Ni2PaGe2 in P4/nmm was studied in ML-r²SCAN, quasi-harmonic to first order, where its r2SCAN-calculated average linear thermal expansivity at room temperature equals 10.8 ppm/K.
Within ML-r²SCAN, quasi-harmonic to first order, GaRuO4 in P21/c is found to have a r2SCAN-calculated average linear thermal expansivity at room temperature of 5.2 ppm/K.
Within ML-r²SCAN, quasi-harmonic to first order, Zn2TeSe in P3m1 is found to have a r2SCAN-calculated average linear thermal expansivity at room temperature of 8.3 ppm/K.
Within ML-r²SCAN, quasi-harmonic to first order, RbB6 in Pm-3m is found to have a r2SCAN-calculated average linear thermal expansivity at room temperature of 6.5 ppm/K.
Hf2CuKSe5 in P-1 was studied in ML-r²SCAN+rVV10, where its average linear thermal expansion coefficient at room temperature equals 16.5 ppm/K.
Within ML-r²SCAN+rVV10, quasi-harmonic to first order, CsLiTe4 in P212121 is found to have a r2SCAN-calculated average linear thermal expansivity at room temperature of 29.0 ppm/K.
Within ML-r²SCAN, quasi-harmonic to first order, Ni4Ge3Si in Pm is found to have a r2SCAN-calculated average linear thermal expansivity at room temperature of 11.6 ppm/K.
Within ML-r²SCAN+rVV10, quasi-harmonic to first order, LaLuO3 in Cm is found to have a r2SCAN-calculated average linear thermal expansivity at room temperature of 6.5 ppm/K.
Zr2YLi7N6 in P-31m was studied in ML-DFT-r2SCAN, where its average linear thermal expansion coefficient at room temperature equals 13.6 ppm/K.
Within ML-r²SCAN, quasi-harmonic to first order, GaScZrO5 in Cmc2_1 is found to have a r2SCAN-calculated average linear thermal expansivity at room temperature of 4.6 ppm/K.
Within ML-DFT-r2SCAN, Cr2N in P-31m is found to have an average linear thermal expansion coefficient at room temperature of 8.8 ppm/K.
CuY3Te5 in Cm was studied in ML-r²SCAN+rVV10, quasi-harmonic to first order, where its r2SCAN-calculated average linear thermal expansivity at room temperature equals 12.0 ppm/K.
Within ML-DFT-r2SCAN, K2CaCdAs2 in P-4m2 is found to have an average linear thermal expansion coefficient at room temperature of 19.6 ppm/K.
Ti3Y2O9 in Pmc2_1 was studied in ML-r²SCAN, quasi-harmonic to first order, where its r2SCAN-calculated average linear thermal expansivity at room temperature equals 8.8 ppm/K.
Within ML-r²SCAN, quasi-harmonic to first order, Ce3AlN in Pm-3m is found to have a r2SCAN-calculated average linear thermal expansivity at room temperature of 8.6 ppm/K.
Within ML-DFT-r2SCAN, V3C4 in Immm is found to have an average linear thermal expansion coefficient at room temperature of 6.1 ppm/K.
Within ML-DFT-r2SCAN, Sc16In15AlO48 in R3 is found to have an average linear thermal expansion coefficient at room temperature of 6.1 ppm/K.
Sb2Ir3Al in R-3m was studied in ML-r²SCAN, quasi-harmonic to first order, where its r2SCAN-calculated average linear thermal expansivity at room temperature equals 8.6 ppm/K.
Ca2Al6O11 in P-1 was studied in ML-r²SCAN, quasi-harmonic to first order, where its r2SCAN-calculated average linear thermal expansivity at room temperature equals 6.3 ppm/K.
Within ML-DFT-r2SCAN, Zr5Hf3Te2O22 in I4_1/a is found to have an average linear thermal expansion coefficient at room temperature of 6.6 ppm/K.
Ta5V10Mo2C6N12 in P63/mcm was studied in ML-DFT-r2SCAN, where its average linear thermal expansion coefficient at room temperature equals 5.4 ppm/K.
Ta3MgN4 in Pm-3m was studied in ML-r²SCAN, quasi-harmonic to first order, where its r2SCAN-calculated average linear thermal expansivity at room temperature equals 8.2 ppm/K.
Within ML-DFT-r2SCAN, Ni4S5O5 in I41/a is found to have an average linear thermal expansion coefficient at room temperature of 9.1 ppm/K.
Al2Pd8Se in C2/m was studied in ML-r²SCAN, quasi-harmonic to first order, where its r2SCAN-calculated average linear thermal expansivity at room temperature equals 13.8 ppm/K.
YCr4C4 in I4/m was studied in ML-r²SCAN, quasi-harmonic to first order, where its r2SCAN-calculated average linear thermal expansivity at room temperature equals 5.9 ppm/K.
Lu4Al3CoO12 in P1 was studied in ML-r²SCAN+U, where its average linear thermal expansion coefficient at room temperature equals 7.1 ppm/K.
Within ML-r²SCAN, quasi-harmonic to first order, Hf4Sc18Hg3As3N14 in Pm is found to have a r2SCAN-calculated average linear thermal expansivity at room temperature of 8.3 ppm/K.
MgPd2In in Fm-3m was studied in ML-r²SCAN, quasi-harmonic to first order, where its r2SCAN-calculated average linear thermal expansivity at room temperature equals 17.0 ppm/K.
Li2ZrCuP3 in P3 was studied in ML-DFT-r2SCAN, where its average linear thermal expansion coefficient at room temperature equals 15.5 ppm/K.
Sc6SiS4 in Cmcm was studied in ML-r²SCAN, quasi-harmonic to first order, where its r2SCAN-calculated average linear thermal expansivity at room temperature equals 11.7 ppm/K.
Within ML-r²SCAN, quasi-harmonic to first order, Cs2NaScF6 in Fm-3m is found to have a r2SCAN-calculated average linear thermal expansivity at room temperature of 27.6 ppm/K.
Rh2O(SeO3)(SeO4) in C2/c was studied in ML-r²SCAN+rVV10, quasi-harmonic to first order, where its r2SCAN-calculated average linear thermal expansivity at room temperature equals 10.8 ppm/K.